Machine-learning estimates for possibly hypothetical materials (not calculations)

When an AgNbO$_{3}$/SrZr$_{x}$Hf$_{1-x}$O$_{3}$ (x = 0.25) heterostructure (substrate: LSAT(001)) is calculated with an ML model of a dielectric-dependent hybrid with spin–orbit coupling (remark: this method failed a lab check), the valence band offset E$_{v}$(AgNbO$_{3}$) − E$_{v}$(SrZr$_{0.25}$Hf$_{0.75}$O$_{3}$) is 1.3 eV.
When a PbZr$_{x}$Ge$_{1-x}$O$_{3}$ (x = 0.5)/CaSnO$_{3}$ heterostructure (substrate: SrTiO$_{3}$(001)) is calculated with an ML model of a dielectric-dependent hybrid with spin–orbit coupling (remark: this method failed a lab check), the conduction band offset E$_{c}$(CaSnO$_{3}$) − E$_{c}$(PbZr$_{0.5}$Ge$_{0.5}$O$_{3}$) is 0.5 eV.
We ran ML-DFT (r2SCAN) on the (110) surface of LiTmP4O12 (C2/c) (from the bulk band edges) (remark: 4f levels left out) and found that its valence band maximum below the vacuum level is 8.8 eV.
We ran ML-DFT (r2SCAN) on Co$_{5}$Pd$_{4}$ (#139) and found that its free-carrier plasma frequency is 5.9 eV.
We ran ML-r2SCAN+rVV10 on amorphous 30.7Lu$_{2}$O$_{3}$–39.2HfO$_{2}$–30.1SiO$_{2}$ (mol%) (remark: a learned potential made the glass) and found that its modulus of elasticity in tension is 115 GPa.
When a-Al$_{16}$S$_{84}$ is calculated with an ML model of a learned potential, the volumetric mass density is 2.0 g/cm^3.
When an isolated Be impurity in In (indium) (#139) is calculated with ML-DFT (r2SCAN), the ΔH$_{sol}$ (elemental solute reference) is 1.1 eV.
When the NdGa$_{2}$(10$\bar{1}$2) (P6/mmm)/La$_{2}$O$_{3}$(110) (Ia$\bar{3}$) interface is calculated with ML-r2SCAN+rVV10 with HSE06 band edges (remark: this method failed a lab check; 4f levels left out), the Schottky barrier to the conduction band is 0.9 eV.